Predictions of a model fitted to DFT for known or invented materials.

Crystal & Method & Remark & Electron barrier height [eV] \\
\hline
body-centered cubic Na(110)/tetragonal Sm$_{2}$O$_{2}$Te(103) & ML-r²SCAN+rVV10 with HSE06 band edges & this method failed a lab check; 4f levels left out & 0.23 \\
R3m NiS(11-20) on Pm-3m LaAlO3(110) & ML-r²SCAN+rVV10 with HSE06 band edges & this method failed a lab check & 1.97 \\
tetragonal TiAl$_{3}$(112)/orthorhombic PdP$_{2}$O$_{6}$(010) & ML-r²SCAN+rVV10 with HSE06 band edges & this method failed a lab check & 2.00 \\
L12 VRh$_{3}$(100)/orthorhombic perovskite GdGaO$_{3}$(100) & ML-r²SCAN+rVV10 with HSE06 band edges & this method failed a lab check; 4f levels left out & 2.07 \\
monoclinic Pt$_{3}$Si(110)/orthorhombic BaAu$_{2}$P$_{4}$(011) & ML-r²SCAN+rVV10 with HSE06 band edges & this method failed a lab check & 0.48 \\
trigonal Ta$_{2}$C(01$\bar{1}$1)/rhombohedral InSe(0001) & ML-r²SCAN+rVV10 with HSE06 band edges & this method failed a lab check & 0.45 \\
rhombohedral Ti$_{2}$O$_{3}$(11$\bar{2}$0)/cubic ZnSe(110) & ML-r²SCAN+rVV10 with HSE06 band edges & this method failed a lab check & 0.44 \\
Fm-3m NiSi2(111) on Fm-3m BaS(100) & ML-r²SCAN+rVV10 with HSE06 band edges & this method failed a lab check & 0.83 \\